Calculated results with some random noise added

formula	case	theory	remark	result
monoclinic HfO2	substitutional Ta on the Hf site and a single Sn atom replacing Hf on neighbouring sites	approximate HSE06	some electrons of Sn_Hf–Ta_Hf(-2) may be the host's own; some electrons of Sn_Hf–Ta_Hf(-3) may be the host's own	transition level above valence band (-2/-3) 5.34 eV
4H-SiC	Al on Si's site next to Be on Si's site	approximate HSE06	-	location of ε(-1/-2) above the valence band edge 1.61 eV